Estimates for ideal, clean interfaces

orthorhombic Ru4Si3(001) covered by tetragonal TiAl3(112); ML-estimated r²SCAN+rVV10; interfacial work of separation 3.89 J/m2
orthorhombic Zr3AlN(001) covered by hexagonal Ti(0001); ML-estimated r²SCAN+rVV10; interfacial work of separation 3.73 J/m2
cubic InSb(110) covered by hexagonal Nb2AlC(0001); ML-estimated r²SCAN+rVV10 (remark: this method failed a lab check: work of separation); interfacial work of separation 2.53 J/m2
P-3m1 Ni2In3(10-10) on Fd-3m Ge(110); ML-estimated r²SCAN+rVV10 (remark: this method failed a lab check: work of separation); interfacial work of separation 2.06 J/m2
Pd(001)/Nb-terminated Nb2AlC(0001) stack; ML-estimated r²SCAN+rVV10 (remark: this method has passed no lab check, and failed one on pairs that react); interfacial work of separation 5.7 J/m2
rhombohedral RbLaS2(10-14) covered by orthorhombic La3TaO7(110); ML-estimated r²SCAN+rVV10; interfacial work of separation 0.69 J/m2
cubic CoGa(110) covered by B2 PrMg(100); ML-estimated r²SCAN+rVV10; interfacial work of separation 2.72 J/m2
trigonal V6C5(0001) covered by cubic Cu3Au(100); ML-estimated r²SCAN+rVV10; interfacial work of separation 4.28 J/m2
hexagonal Ni3N(0001) covered by C15 ZrW2(111); ML-estimated r²SCAN+rVV10; interfacial work of separation 5.48 J/m2
cubic CdS(110) covered by body-centered tetragonal In(001); ML-estimated r²SCAN+rVV10 (remark: this method failed a lab check: work of separation); interfacial work of separation 0.54 J/m2
hexagonal InGaO3(11-20) covered by cubic YPd3(110); ML-estimated r²SCAN+rVV10 (remark: this method failed a lab check: work of separation); interfacial work of separation 2.55 J/m2
orthorhombic AuSn4(010) covered by cubic ZrIr3(100); ML-estimated r²SCAN+rVV10; interfacial work of separation 3.76 J/m2
orthorhombic CaTi2O4(010) covered by orthorhombic Nb5B6(010); ML-estimated r²SCAN+rVV10; interfacial work of separation 3.91 J/m2
hexagonal VP(10-10) covered by cubic BaMoO3(100); ML-estimated r²SCAN+rVV10; interfacial work of separation 1.2 J/m2
hexagonal Ta3AlC2(0001) covered by cubic LuS(100); ML-estimated r²SCAN+rVV10; interfacial work of separation 2.39 J/m2
Pm-3m Ti3InN(100) on Fm-3m K2Te(111); ML-estimated r²SCAN+rVV10 (remark: this method failed a lab check: work of separation); interfacial work of separation 0.42 J/m2
I-42d CuInSe2(110) on R-3m NaInSe2(01-12); ML-estimated r²SCAN+rVV10; interfacial work of separation 0.35 J/m2
Zn(0001) on Mo2B(101) (CuAl2 structure); ML-estimated r²SCAN+rVV10 (remark: this method has passed no lab check, and failed one on pairs that react); interfacial work of separation 3.14 J/m2
cubic ZnSe(110) covered by tetragonal AgInS2(110); ML-estimated r²SCAN+rVV10; interfacial work of separation 1.1 J/m2
I4/mcm Hf2Ge(112) on I4/mmm Pt2Si(101); ML-estimated r²SCAN+rVV10; interfacial work of separation 3.8 J/m2
tetragonal WSi2(001) covered by β′-TaRu(111); ML-estimated r²SCAN+rVV10; interfacial work of separation 4.72 J/m2
orthorhombic SrHfO3(001) covered by orthorhombic YSi(010); ML-estimated r²SCAN+rVV10 (remark: this method failed a lab check: work of separation); interfacial work of separation 1.41 J/m2
bcc Li(100) covered by orthorhombic NiSi(001); ML-estimated r²SCAN+rVV10; interfacial work of separation 2.61 J/m2
orthorhombic Ag2SO4(011) covered by C15 ScNi2(110); ML-estimated r²SCAN+rVV10 (remark: this method failed a lab check: work of separation); interfacial work of separation 2.8 J/m2